# Surrogate-model predictions for real and hypothetical materials (not first-principles results)

When intermetallic MnRhAu2 in P4mm, no. 99 is calculated with ML-r2SCAN, the interband contribution to ε2 at 1.25 eV is 36.1.
We ran ML-r2SCAN on Li7Sn2 in P-3m1 and found that its interband contribution to ε2 at 1.25 eV is 8.6.
We ran ML-r2SCAN on intermetallic AlAu3 in C2/m, no. 12 and found that its interband contribution to ε2 at 1.25 eV is 29.8.
We ran ML-r2SCAN on intermetallic Sc2CoBi in P4/mmm, no. 123 and found that its interband contribution to ε2 at 1.25 eV is 21.5.